ML estimates for known or invented materials:

ML-r2SCAN gives In2Au3Ga4Sn in P-4m2 a shear elastic modulus of 16 GPa.
ML-HSE06 predicts that BaLa2S4 in Pnma, #62 has an optical permittivity ε_opt of 5.3.
an ML model of the study of adsorption in HSE06 (starting from r2SCAN+rVV10's structures) predicts that the (011) facet of GdHoSi3Ni2Pt2 in P21, #4 has a HSE06-calculated hydrogen adsorption energy ΔE_H of -0.7 eV.
ML-HSE06 gives interstitial Se in MgBe3Se4 in Pmn21 (remark: further charges may be stable) a (+/0) defect level above the top of the valence band of 0.6 eV.
ML-r2SCAN+rVV10 gives bilayer SnPClO3 (remark: this method failed a lab check) a separation work of 0.31 J m-2.
ML-r2SCAN predicts that CuCS in Pca21, #29 has a bulk modulus of 121 GPa.
ML-r2SCAN with HSE06 band edges gives a Ga(As) center in FeSi4As4 in P1, #1 (in the growth that favours it most) (remark: further charges may be stable) a formation energy ΔE_f with the Fermi level at the center of the bandgap of 1.7 eV.
ML-r2SCAN+rVV10 predicts that SnSe(100) (Pnma) covered by Na(100) (remark: this method failed a lab check) has an interface separation energy of 0.6 J m-2.
ML-DD-RSH-CAM gives a Li(Sr) center in SrSiO3 in C2/c, #15 (remark: further charges may be stable) a (0/-) defect level above the top of the valence band of 2.7 eV.
ML-HSE06 predicts that Ca3Sc2Se6 in R-3m, #166 has a predicted band gap of 2.0 eV.
ML-HSE06 on a learned potential's paths gives O migration by the vacancy mechanism in GdYO3 in Pnma (charge: -2, path: the easiest) a diffusion barrier of 0.4 eV.
ML-r2SCAN+rVV10 gives Pt6Si5(001) covered by NbSb2(10-1) (remark: this method failed a lab check) an interface separation energy of 1.7 J m-2.
ML-r2SCAN+rVV10 with HSE06 band edges predicts that the Ag(100)/ML PtS2 junction (remark: this method failed a lab check) has an n-SBH of 0.8 eV.
ML-r2SCAN gives Er4YAl15 in R-3m, #166 a formation enthalpy of -0.5 eV per atom.
ML-HSE06 predicts that CaSc2Cu4Bi2As4 in Pmm2, #25 has a predicted band gap of 0.0 eV.
ML-r2SCAN predicts that amorphous Fe41Cr35B17Si7 (remark: a learned potential made the glass; the modulus is about 15% above a fully relaxed glass's) has a modulus of elasticity of 162 GPa.